Surrogate-model predictions

Formula & Functional & Remark & Result \\
\hline
Rh(111)/MoB2(01−12) interface & surrogate r2SCAN+rVV10 & this method has passed no lab check, and failed one on pairs that react & work of interfacial separation per unit area 4.34 J/m² \\
Sc5Ge3(10-11) (P63/mcm) deposited on Ti6Ge5(011) (Ibam) & surrogate r2SCAN+rVV10 & - & interface separation energy 3.21 J/m² \\
ZnV2O6(001) (C2/m) deposited on GeTe(100) (Fm-3m) & surrogate r2SCAN+rVV10 & - & interface separation energy 0.26 J/m² \\
MgF2(110) (P42/mnm) deposited on Au2O3(100) (Fdd2) & surrogate r2SCAN+rVV10 & - & interface separation energy 0.65 J/m² \\
P-6m2 ZrTe(10-10) on R-3m KBiS2(10-14) & surrogate r2SCAN+rVV10 & this method failed a lab check: work of separation & interface separation energy 0.32 J/m² \\
YB2(10-11) (P6/mmm) deposited on RuIn3(001) (P42/mnm) & surrogate r2SCAN+rVV10 & this method failed a lab check: work of separation & interface separation energy 2.08 J/m² \\
V5Si3(100) (I4/mcm) deposited on MoP(10-10) (P-6m2) & surrogate r2SCAN+rVV10 & - & interface separation energy 4.52 J/m² \\
BeS(100) (F-43m) deposited on SnSe(010) (Cmcm) & surrogate r2SCAN+rVV10 & - & interface separation energy 0.45 J/m² \\
CuAu(101) on Ti-ended Ti5Si3(10−11) (Mn5Si3 structure) & surrogate r2SCAN+rVV10 & this method has passed no lab check, and failed one on pairs that react & work of interfacial separation per unit area 3.29 J/m² \\
CuInSe2(101) (I-42d) deposited on ThOS(001) (P4/nmm) & surrogate r2SCAN+rVV10 & - & interface separation energy 0.32 J/m² \\
P-6m2 WC(10-10) on P63/mmc Hf3Al3C5(0001) & surrogate r2SCAN+rVV10 & - & interface separation energy 4.41 J/m² \\
Na(110) (Im-3m) deposited on K2Se(111) (Fm-3m) & surrogate r2SCAN+rVV10 & this method failed a lab check: work of separation & interface separation energy 0.18 J/m² \\
SrPd2(110) (Fd-3m) deposited on Cu15Si4(110) (I-43d) & surrogate r2SCAN+rVV10 & - & interface separation energy 2.95 J/m² \\
Se(10-10) (P3121) deposited on NaN3(11-20) (R-3m) & surrogate r2SCAN+rVV10 & - & interface separation energy 0.22 J/m² \\
RbSmO2(10-14) (R-3m) deposited on DyCl3(010) (Cmcm) & surrogate r2SCAN+rVV10 & - & interface separation energy 0.84 J/m² \\
Ti2N(110) (P42/mnm) deposited on Hf5Te4(110) (I4/m) & surrogate r2SCAN+rVV10 & - & interface separation energy 2.19 J/m² \\